Estimates, from a fitted model

For each compound: ML-estimated volume per atom [Å³]; ML-estimated Debye temperature [K]; ML-estimated highest phonon frequency ω_max [meV]; ML-estimated energy of formation [eV/atom]; ML-estimated volume modulus [GPa]
monoclinic K₂NaAlP₂ (C2/m, No. 12): 25.5 298 52 -0.71 28.2
MoAgH4C5S2O6: 13.07 235 350 -0.65 17.0
Rb3TaHO2F7: 17.05 200 170 -2.77 23.3
Y₀.₆₈Eu₀.₃₂Pd₃S₄: 18.41 262 47 -1.00 109
R-3c LaB7As3: 12.79 519 130 -0.34 115
TiH₉C₂SCl₂O₅: 11.45 282 400 -1.02 15.0
BaBiS₂F: 24.9 210 41 -1.91 45.6
TbGa₃Si: 18.87 296 40 -0.47 80
SrH₄Br₂O₂: 15.21 239 320 -1.55 25.7
CoAl₂Sb₂: 20.1 321 44 -0.27 83
Ti₁₂MnF₁₀: 12.91 450 61 -2.13 114
RbCu2V3O10: 13.74 349 120 -2.03 54
I10H7F3N2O2: 21.9 134 270 -0.48 12.6
P63/mcm K3TbGe2O7: 16.60 358 100 -2.45 65
TlGaLaP₂HO₉: 13.00 355 220 -2.49 69
Gd₃Tl: 29.2 169 15 -0.39 47.8
TaPt₂B₃: 10.77 332 92 -0.45 289
LiIrAsO5: 11.46 371 110 -1.44 78
SbH₄NBr₆: 22.7 141 250 -0.40 11.6
GeRuAs₃O₁₁: 12.91 382 120 -1.42 50
hexagonal CoBO₃ (P6₃cm, No. 185): 8.25 719 160 -1.96 195
GdAl1.99Co0.01Ge2: 20.9 304 42 -0.51 75
Fe₂ZnCd₂(PO)₂: 14.65 286 66 -0.85 92
Li₃TaF₈: 10.57 392 82 -3.34 47.6
triclinic MoHC₂O₃F₆ (P1̄, No. 2): 12.64 236 280 -1.77 12.1
C₆H₅AsN₂O₂: 10.98 270 410 -0.10 12.5
LuCuP₂O₈: 11.97 448 150 -2.59 94
CsBTe₃O₈: 16.41 239 130 -1.56 35.5
LiAlSe₂O₆: 12.02 418 110 -1.83 53
Rb₂PdAs₂Cl₂O₄: 21.5 192 100 -1.50 19.3
LaScGa: 26.2 250 26 -0.56 56
cubic AuS (gold monosulfide) (Fm3̄m, No. 225): 21.0 141 42 -0.03 35.3